# Estimates from a network trained on simulations for materials that may not exist

ML-DFT-r2SCAN predicts that Y2HoAg2Mo4H3O19 (I-4) has a clamped-ion dielectric permittivity ε(∞) of 4.20.

ML-DFT-HSE06 predicts that a Ga_Sb center in francium magnesium antimonide FrMg₄Sb₃ (P4/mmm, tetragonal) (remark: further charges may be stable) has a (-1/0) acceptor level above the valence band of 0.56 eV.

ML-DFT-HSE06 predicts that Hf₃SiNi₂Pt (P1̄, triclinic) has an estimated E_gap of 0.00 eV.

ML-DFT-r2SCAN gives RaAt₂ (Fm3̄m, cubic) a hole effective mass of 1.12 m_0.

ML-r2SCAN+rVV10 predicts that the (001) Mg₅CBi₂ surface (I4̄m2, tetragonal) has a workfunction of 4.05 eV.

ML-r2SCAN+rVV10 predicts that amorphous Al50Ti44W6 oxide (remark: a learned potential made the glass) has an energy of formation from the elements of -3.17 eV atom⁻¹.

ML-r2SCAN with HSE06 band edges gives a La_Ba center in barium tin oxide Ba₂SnO₄ (I4/mmm, tetragonal) (at the allowed chemical potentials that minimize its formation energy) (remark: further charges may be stable) a defect formation energy at mid-gap of -0.60 eV.

ML-HSE06+SOC gives the Hg₀.₃₁₂₅Zn₀.₆₈₇₅S₀.₃₁₂₅Se₀.₆₈₇₅/Zn₀.₃₇₅Cd₀.₁₂₅Mg₀.₅Se interface, strained to InP (001) (remark: this method failed a lab check) a CBO (second layer − the first layer) of 0.82 eV.

ML-DFT-r2SCAN gives the crystalline Sr₃Nb/a-Al₂O₃ interface (remark: a learned potential made the glass) an unrelaxed work of separation of 2.99 J/m2.

ML-r2SCAN+rVV10 gives a ZrSiSe contact to monolayer HfS₂ an unrelaxed work of separation W_sep of 0.25 J/m2.

ML-DFT-r2SCAN gives a (112)-oriented surface of thallium vanadium fluoride Tl₂VF₆ (I4/mmm, tetragonal) (from the bulk band edges) an ionization energy of 6.29 eV.

ML-HSE06+SOC gives the In₀.₁₂₅Ga₀.₈₇₅As₀.₅P₀.₅/MgS₀.₀₆₂₅Se₀.₅₆₂₅Te₀.₃₇₅ interface, strained to Ge (110) (remark: this method failed a lab check) a CBO (second layer − the first layer) of 0.17 eV.